Estimated by a model fitted to DFT

4H-silicon carbide (P6_3mc), N–S defect pair (N_Si–S_C) by ML-estimated HSE06 hybrid DFT -> complex binding energy (> 0 is attractive) for E_F at the CBM 2.74 eV
monoclinic hafnia, Br–F defect pair (Br_O–F_i) by estimated HSE06 hybrid DFT -> complex binding energy (> 0 is attractive) for (Br_O-F_i)′′ from Br_O′ + F_i′ 0.54 eV